Compound	Symmetry	System	Method	Remark	Result
AlCuOSe	P4/nmm, tetragonal	-	ML-DFT-HSE06	-	estimated band gap 0.00 eV
GaO$_{4}$Ta	C2/m, monoclinic	(001) facet	ML-r²SCAN+rVV10	-	ionization energy 7.18 eV
BaZn$_{2}$	Fd-3m, cubic	(331) facet	ML-DFT-r2SCAN	-	work function 2.28 eV
HfO$_{2}$ with a FePd metal gate	-	-	ML-DFT-r2SCAN	a learned potential made the glass	unrelaxed work of separation 1.34 J/m²
Ac2GdSc3O9	Pca21	neutral Ac vacancy, Ac-rich	ML-DFT-r2SCAN	-	defect formation energy 12.63 eV
γ-Bi$_{2}$MoO$_{6}$(120) contacted by hcp Os(10-10)	-	-	ML-r²SCAN+rVV10 with HSE06 band edges	this method failed a lab check	electron barrier 0.44 eV
SiO$_{2}$ with an AuHf metal gate	-	-	ML-DFT-r2SCAN	a learned potential made the glass; this method failed a lab check	effective work function 3.99 eV
MoNbRh$_{6}$	P4/mmm, tetragonal	-	ML-DFT-r2SCAN	-	shear modulus 164 GPa
AlMn$_{6}$Si$_{10}$Zr$_{2}$	P-3, trigonal	-	ML-DFT-r2SCAN	-	phonon-limited resistivity at 300 K 105 μΩ cm
CrCu$_{3}$F$_{17}$Mn$_{2}$	C2/c, monoclinic	-	ML-r²SCAN+U and HSE06	-	static permittivity 6.8
hexagonal AlN(11-20) contacted by L10 MnPt(101), fit 2	-	-	ML-r²SCAN+rVV10 with HSE06 band edges	this method failed a lab check	electron barrier 3.08 eV
1L Sb$_{2}$Te$_{3}$ on a Cd(10-10) electrode	-	-	ML-r²SCAN+rVV10	-	unrelaxed work of separation 0.45 J/m²
BNaO$_{3}$Ra	C2/m, monoclinic	absolute temperature 300 K	ML-DFT-r2SCAN	-	isotopically pure lattice thermal conductivity 1.52 W/(m K)
BaScO(AsO4)	C2/c	-	ML-DFT-r2SCAN	-	shear modulus 39.8 GPa
Ag2ZnIn2S5	Cm	Mg on In's site, in the growth that favours it most	ML-r²SCAN with HSE06 band edges	further charges may be stable	formation energy with Fermi level in mid gap 0.09 eV
Ge$_{6}$Sc$_{2}$Si$_{5}$Sr$_{5}$	P4/mmm, tetragonal	(001) facet	ML-DFT-r2SCAN	-	surface energy 0.63 J/m2
H$_{2}$O$_{3}$PRb	P2$_{1}$/c, monoclinic	point defect $\mathrm{N_{O}}$	ML-r²SCAN with HSE06 band edges	further charges may be stable	transition level above valence band (0/-1) 3.26 eV
diamond(111)–V$_{3}$Sb interface	-	-	ML-DFT-r2SCAN	-	interface energy 3.20 J/m²
AuB$_{7}$C$_{32}$Cu$_{8}$N$_{32}$	P-42m, tetragonal	-	ML-HSEsol	-	energy of formation 0.26 eV/atom
Si(111)–AuIn$_{2}$ interface, with Ti segregated at the interface	-	-	ML-r²SCAN with HSE06 band edges	this method failed a lab check	electron barrier 0.53 eV
ordered NaBr$_{0.25}$Cl$_{0.75}$	Pm-3m, cubic	(221) facet	ML-r²SCAN+rVV10	-	ionization energy 6.59 eV
amorphous Lu–Al–Na–O (21 at.% Lu, 12.1 at.% Al, 11.6 at.% Na and 55.4 at.% O)	-	-	ML-DFT-r2SCAN	a learned potential made the glass	static dielectric constant 11.5
BaGa$_{4}$O$_{7}$	Pmn2$_{1}$, orthorhombic	point defect $\mathrm{N_{O}}$, under the most favorable growth conditions for the defect	ML-r²SCAN with HSE06 band edges	further charges may be stable	formation energy with Fermi level in mid gap 2.12 eV
SrB2C8	Ima2	-	ML-DFT-HSE06	-	estimated band gap 0.66 eV
AsGaGe	Cmc2$_{1}$, orthorhombic	(100) facet	ML-r²SCAN+rVV10	-	ionization energy 4.95 eV
Br$_{2}$F$_{2}$LiY	Cmmm, orthorhombic	(100) facet	ML-DFT-r2SCAN	-	ionization energy 7.55 eV
Fe$_{2}$Mg$_{2}$S$_{3}$Se$_{2}$	P-3m1, trigonal	-	ML-DFT-HSE06	-	electronic permittivity 8.2
Pd$_{3}$Pt$_{2}$Zn$_{6}$	P-62m, hexagonal	-	ML-DFT-r2SCAN	-	plasma frequency 5.81 eV
Pd	Im-3m, cubic	single tantalum impurity atom	ML-DFT-r2SCAN	-	heat of solution from its element -2.83 eV
Al$_{2}$O$_{3}$ with a largely disordered Pb$_{3}$Ru metal gate	-	-	ML-DFT-r2SCAN	a learned potential made the glass; this method failed a lab check	effective work function 4.03 eV
HfO$_{2}$ with a TiCu$_{3}$ metal gate	-	-	ML-DFT-r2SCAN	a learned potential made the glass; this method failed a lab check	effective work function 3.81 eV
N$_{4}$Sc$_{3}$TiZr$_{2}$	Pm, monoclinic	-	ML-DFT-r2SCAN	-	energy of formation -1.67 eV/atom